None of the values below was calculated or measured; each is a machine-learned estimate of what the named method would yield. Some random noise has been added.

If you need the pairwise binding energy for Pt substituting for Si paired with the Hf_i defect at nearest-neighbour distance in SiGe, ordered as zinc blende (the real alloy is random) (remark: all defects neutral), surrogate HSE06 gives 2.0 eV.
Result for the complex formed when the W interstitial joins the vacancy-centred SV cluster in Si, surrogate HSE06 level, sequential binding energy (energy with which the preformed neutral cluster holds one further neutral interstitial): 2.3 eV.
In the case of substitutional Ga and a single W interstitial side by side in silicon (remark: all defects neutral), the pair binding energy from surrogate HSE06 is 2.13 eV.
Property: full dissociation energy (cost of separating the cluster into a vacancy and individual dopants, all neutral); system: a vacancy decorated with one Zn and two S on adjacent substitutional sites in Ge; surrogate HSE06 value: 5.62 eV.
The surrogate HSE06 defect-pair binding energy (all species neutral, positive for attraction) for the Se_Si substitutional defect adjacent to interstitial Al in SiGe, ordered as zinc blende (the real alloy is random) is 1.54 eV.
With exchange and correlation described by surrogate HSE06, the pair binding energy (energy of the isolated neutral defects minus that of the neutral pair) for one Zn atom in place of a host Ge atom directly beside a single Ti atom replacing Ge in germanium is about -0.1 eV.
The surrogate HSE06 number for the binding energy (cost of moving the two defects far apart, all species neutral) of vanadium on a host lattice site and Au at a site normally held by Ge in adjacent positions in the Ge (Fd-3m) lattice is 0.8 eV.
Method: surrogate HSE06; property: neutral-state binding energy; structure: the nearest-neighbour configuration of C on the Ge sublattice and an extra Li atom between lattice sites in SiGe; value: about 0.0 eV.
This section concerns a cluster of one Al substituted next to a vacancy in Si after capturing a single Ni interstitial, whose trap binding energy (last interstitial only, all species neutral, positive if trapped) in surrogate HSE06 is 2.2 eV.
Checked the surrogate HSE06 total cluster binding energy for the dopant-decorated vacancy In2SnV in germanium (remark: all defects neutral) and got 2.9 eV.
As for SiGe with a single Ni atom replacing Si sitting right next to the H_i defect, the pair dissociation energy (energy needed to split the neutral pair into isolated neutral defects) with surrogate HSE06 comes out at 1.91 eV.
At the surrogate HSE06 level, the interstitial detachment energy (cost of moving the added interstitial far from the cluster, all species neutral) for a cluster of one Zn substituted next to a vacancy in silicon after capturing N at an interstitial site is 4.3 eV.
At the surrogate HSE06 level, the interstitial trapping energy for the Zn_i defect held at a monovacancy with three N substituted in its first shell in Si (Fd-3m) (remark: all defects neutral) is about 2.9 eV.
